Surrogate-model predictions

[surrogate HSE06 hybrid DFT] polar orthorhombic hafnium dioxide (Pca21), Y-Fe pair (Y_Hf–Fe_i) (remark: shallow levels aren't counted): (+/2+) level relative to the valence band maximum = 2.06 eV